Machine-learning estimates, not calculations

Ni(001) on B-ended Ta2B(001) (CuAl2 structure); ML-r2SCAN+rVV10 (remark: this method has passed no lab check, and failed one on pairs that react); work of separation: 4.9 J m-2
Rb<sub>2</sub>P<sub>3</sub>(001) on a TmNiSb(110) substrate; ML-r2SCAN+rVV10; work of separation: 0.5 J m-2
cobalt aluminide (110) on a Nb<sub>3</sub>B<sub>4</sub>(001) substrate; ML-r2SCAN+rVV10; work of separation: 4.2 J m-2
Cmce Ga(111) on I41/amd TbPO4(100); ML-r2SCAN+rVV10 (remark: this method failed a lab check: work of separation); work of separation: 0.7 J m-2
magnesium diboride (10-10) on a barium hexafluorogermanate (01-12) substrate; ML-r2SCAN+rVV10 (remark: this method failed a lab check: work of separation); work of separation: 1.1 J m-2
P-6m2 TaN(10-10) on P42/mnm IrO2(101); ML-r2SCAN+rVV10; work of separation: 2 J m-2
Hf<sub>3</sub>Ge<sub>2</sub>(111) on a TiIr<sub>3</sub>(110) substrate; ML-r2SCAN+rVV10; work of separation: 5.2 J m-2
HfRu(100) on a barium hydride chloride (001) substrate; ML-r2SCAN+rVV10 (remark: this method failed a lab check: work of separation); work of separation: 1.1 J m-2
strontium(111) on a lead tungstate (001) (scheelite type) substrate; ML-r2SCAN+rVV10 (remark: this method failed a lab check: a work of adhesion's change between two substrates); work of separation: 1.2 J m-2
AgMg(110) on a tungsten trioxide (001) (monoclinic tungsten trioxide type) substrate; ML-r2SCAN+rVV10 (remark: this method failed a lab check: a work of adhesion's change between two substrates); work of separation: 1.4 J m-2
tetragonal yttrium disilicide (001) on a rubidium telluride (110) substrate; ML-r2SCAN+rVV10 (remark: this method failed a lab check: work of separation); work of separation: 0.5 J m-2
hafnium diselenide (0001) on a BaMg<sub>2</sub>As<sub>2</sub>(0001) substrate; ML-r2SCAN+rVV10; work of separation: 0.4 J m-2
hafnium pentatelluride (010) on an indium monotelluride (111) substrate; ML-r2SCAN+rVV10; work of separation: 0.3 J m-2
R-3m Y2C(0001) on Pnma Ru2Si(100); ML-r2SCAN+rVV10; work of separation: 3.6 J m-2
Sc(0001) on Si-ended V3Si(111) (A15 structure); ML-r2SCAN+rVV10 (remark: this method has passed no lab check, and failed one on pairs that react); work of separation: 3.6 J m-2
praseodymium hexaboride (111) on a barium orthostannate (001) substrate; ML-r2SCAN+rVV10 (remark: this method failed a lab check: work of separation); work of separation: 0.8 J m-2